According to ML-r²SCAN and r²SCAN+rVV10, C5H11F3N2 in P-1, triclinic has a highest polar LO phonon frequency of 3441 1/cm.
At the ML-DFT-r2SCAN level, SrFeRuB2 in I-4m2, tetragonal shows a R at λ = 450 nm of 34.6 %.
At the ML-DFT-r2SCAN level, Li30Mg2Sc3Zn in Pmmm, orthorhombic shows a net magnetic moment μ of 0.001 μ_B/atom.
According to ML-r²SCAN+rVV10, tantalum dioxychloride in Cmcm, orthorhombic has a density of states effective mass of holes of 5.9 m0.
According to ML-DFT-r2SCAN, GaLa5Rh6 in P2/m, monoclinic has an ε″ (interband, 2 eV) of 17.9.
According to ML-r²SCAN+rVV10, FrRbWSe4 in P21/m, monoclinic has a density of states effective mass for electrons of 1.91 m0.
At the ML-DFT-r2SCAN level, Zr3Mn4Ge4 in Immm, orthorhombic shows a bulk modulus of elasticity of 114 GPa.
According to ML-DFT-r2SCAN, Zn2InSn in Amm2, orthorhombic has a fraction of daylight transmitted by a 10-nm-thick film of 11.0 %.
According to ML-DFT-r2SCAN, V3Fe3Sn4 in P-1, triclinic has an elastic modulus c44 of 49.9 GPa.
At the ML-r²SCAN+rVV10 level, TlBiO2 in Imm2, orthorhombic shows an ω_max of 565 1/cm.
According to ML-r²SCAN+rVV10, YAg3P2 in P4/nmm, tetragonal has a total DOS at the Fermi energy of 0.085 per eV per atom.
According to ML-DFT-r2SCAN, Na2AgIrF8 in P2/m, monoclinic has an electron effective mass along [001] of 12.5 m0.
According to ML-DFT-HSE06, a gold substitutional on copper in copper selenophosphate in I-42m, tetragonal (remark: further charges may be stable) has a (+1/0) defect level below the bottom of the conduction band of 0.63 eV.
At the ML-r²SCAN shifted to the HSE06 gap level, Y6MnGe2S14 in P3, trigonal shows a birefringence Δn at 589 nm of 0.0239.
According to ML-r²SCAN shifted to the HSE06 gap, AgVCl6 in R-3 has a birefringence Δn at 589 nm of 0.61.
According to ML-DFT-r2SCAN, Zr2CrRh in P4/mmm, tetragonal has a smallest eigenvalue of the unscreened plasma frequency tensor of 3.30 eV.
According to ML-r²SCAN and PBEsol+U, Li2Sc2Cr8BS17 in F-43m has a highest piezoelectric d constant for shear deformation of 3.8 pC/N.
At the ML-r²SCAN+rVV10 level, amorphous yttrium silicon oxide (Si/(Y+Si) = 0.43) (remark: a learned potential made the glass) shows a mean bond distance of 2.102 Å.
According to ML-DFT-r2SCAN, Zn3AsTe2 in Imm2, orthorhombic has a product of electrical resistivity ρ and carrier mean free path λ of 27.7 ×10⁻¹⁶ Ω m².
At the ML-DFT-r2SCAN level, AlZnFe2TcO7 in P63 shows a Young's modulus of 191 GPa.
At the ML-r²SCAN+U level, Tl3MnV2F9 in P-3m1 shows a density of states effective mass of holes of 35.7 m0.
At the ML-DFT-r2SCAN level, Al3O4At in R-3 shows a splitting of the top two valence bands of 0.168 eV.
According to ML-DD-r²SCANH with spin-orbit coupling, Zn3HgTe4 in P-43m, cubic has a smallest vertical gap relative to the band gap E_g, both from DD-r2SCANH of 0.000 eV.
According to ML-r²SCAN+U, BaFeIO6 in P312, trigonal has a longitudinal elastic wave velocity (v_l) of 5.33 km/s.
At the ML-DFT-r2SCAN level, TlAg3TiO4 in P-1 shows an elastic modulus c44 of 15.0 GPa.
At the ML-DFT-r2SCAN level, Nd5Mg5Co6Ni4C10 in P-4m2, tetragonal (remark: 4f moments left out) shows a Fermi-level spin polarization magnitude of 0.5 %.
According to ML-r²SCAN+U, SrFe3As2PO12 in P-42c, tetragonal has a band gap pressure coefficient of -6 meV/GPa.
At the ML-r²SCAN+U shifted to the HSE06 gap level, MgFeCr2O8 in C2/m, monoclinic shows a n_∞ of 2.54.
According to ML-DFT-r2SCAN, CuTa3S6 in P63/mcm, hexagonal has a v_t of 2.37 km/s.
According to ML-r²SCAN+rVV10, Mg3Po3Ge5Rh4 in Pmm2, orthorhombic has an ε″ (interband, 1.25 eV) of 17.5.
At the ML-DFT-r2SCAN level, Pt4SnSb3 in Pmm2, orthorhombic shows a R at λ = 550 nm of 61.9 %.
According to ML-r²SCAN+rVV10 with HSE06 band edges, P-3m1 La2O2S(0001) on P-3m1 CaI2(0001) has a CBO (La2O2S − CaI2) of 1.26 eV.